About these data: all values are estimated by a machine-learned model of the named method and are neither calculated nor measured. Some random noise has been added.

ML-estimated DFT-HSE06 predicts the E_b for neutral defects (> 0 is attractive) for Si-site P paired with Si-site Fe (P_Si–Fe_Si) in zinc-blende GeSi (long-range-ordered alloy) to be 1.2 eV.
The short answer is that the ML-estimated DFT-HSE06 pairing energy (> 0 is attractive) for neutral pair from neutral constituents for Y on Ge's site next to interstitial Al in zinc-blende SiGe (F-43m, an ordered alloy) is 2.41 eV.
Note that the ML-estimated DFT-HSE06 binding energy (positive if they attract) (between neutral defects) for an interstitial Fe atom neighboring an interstitial Cl atom in Si is 0.30 eV.
The table lists the ML-estimated DFT-HSE06 complex binding energy for neutral pair from neutral constituents (energy cost of separating the pair) for the Pt_i-Fe_Si complex in elemental silicon as 1.5 eV.
The ML-estimated DFT-HSE06 data give the stepwise interstitial binding energy for the Cu_i defect added to a vacancy whose nearest neighbours include three Be in silicon-I (remark: all defects neutral) as 2.3 eV.
According to ML-estimated DFT-HSE06, the binding energy (positive if they attract) (between neutral defects) for a tungsten–cobalt defect pair (W_Si–Co_i) in Si-I equals 1.9 eV.
